Ca2TaN3 [C2/c, monoclinic]; ML-r2SCAN; electronic permittivity by r2SCAN 5.66
TlTaOBr2F2 [C2, monoclinic]; ML-r2SCAN+rVV10; mean electron effective mass 1.58 m_e
Hf2RhIrAs2 [Pm, monoclinic]; ML-r2SCAN, quasi-harmonic to first order; mean linear thermal expansion at 300 K by r2SCAN 7.4 10⁻⁶/K
Ta5Ga [Cmmm]; ML-r2SCAN; bulk modulus 195 GPa
melt-quenched amorphous Al36Ni19B45; ML-r2SCAN (remark: a learned potential made the glass); density 4.44 g/cm³
Hf2ZrO6 [I4/m, tetragonal]; ML-r2SCAN; bulk modulus 155 GPa
LaZn5/O-terminated diamond(001) interface; ML-r2SCAN with HSE06 band edges (remark: this method failed a lab check); electron barrier 3.80 eV
Cs3SnPo3 [C2/m, monoclinic], calculated at 300 K; ML-r2SCAN; isotopically pure lattice thermal conductivity 0.256 W/(m K)
Y2PdZn4Ga3 [P-4m2]; ML-r2SCAN; shear modulus 36.1 GPa
SiMgLaAlO$_{x}$N$_{y}$ glass (Si:Mg:La:Al = 43:28:16:13, O:N = 80:20); ML-r2SCAN+rVV10 (remark: a learned potential made the glass); Young's modulus 110 GPa
melt-quenched amorphous 29Ga2O3·37.7WO3·15.9Na2O·17.4SiO2; ML-r2SCAN+rVV10 (remark: a learned potential made the glass); density 4.58 g/cm³
AuAg2PS4 [Pmn2_1, orthorhombic]; ML-r2SCAN; electronic permittivity by r2SCAN 7.27